Estimates, from a fitted model

Columns: ML-estimated θ_D [kelvins]; ML-estimated volume per atom [Å³]; ML-estimated modulus of rigidity [GPa]; ML-estimated energy of formation [eV/atom]; ML-estimated highest phonon frequency [cm⁻¹]
ZrTiPt: 275 17.95 57 -0.84 270
Cu0.12Pb0.88: 102 28.2 8.8 0.04 110
Mn2.26Lu0.4Rh5B2: 360 12.71 87 -0.50 500
KGdCuTe3: 163 30.6 14.4 -1.10 180
Sr2Se0.1ZnW0.9O6: 365 12.44 54 -2.66 850
I4_1/amd Y2Mg14B5: 470 18.58 38.3 -0.19 540
Cr4In20Se: 183 23.6 25.0 -0.06 210
EuLaKTe3: 157 38.0 14.5 -1.74 140
Zr2TbNi: 220 21.8 25.3 -0.29 210
Sr0.1Ba0.9Pt4Ge12: 214 19.25 22.5 -0.39 240
Ba5Al4Bi5: 168 35.3 19.6 -0.68 300
KCo2N2: 330 15.08 33.8 -0.18 770
C2/m Cr0.1Bi1.9Rh3.5Se2: 194 19.29 36.1 -0.34 270
O3Sb2In3: 219 19.81 24.3 -1.12 490
Ni0.1Ag0.9: 236 16.42 34.4 0.05 190
Na2K2TiN4: 363 17.00 21.7 -0.58 920
La0.6Nd0.4FeGe3: 302 18.77 48.6 -0.53 290
Sm2Hf2O7: 459 13.51 94 -3.84 770
Lu3TlSi: 245 23.9 54 -0.65 300
Nb2P0.59As0.41C: 549 13.68 135 -0.81 620
Mn4SiC3: 633 9.65 113 -0.21 730
I4mm HoSi3Pt: 356 17.16 68 -0.79 410
CaRu3Si2: 408 15.86 82 -0.54 420
Sr4CaFe2S7: 297 23.7 30.1 -1.87 340
NdCuSeO: 274 17.50 36.7 -2.16 450
Li3Gd2Si5Ru3Pt2: 306 16.07 57 -0.79 480
MnGaCu2: 300 13.18 42.7 -0.12 220
Ta5Te4: 203 22.7 32.5 -0.35 210
ErMn5Co2B3: 506 11.13 104 -0.34 620
YRe2GeC: 303 15.79 77 -0.39 650
K4Al9: 345 26.3 19.6 -0.06 350
PrAl2GaS6: 314 21.7 26.5 -1.54 490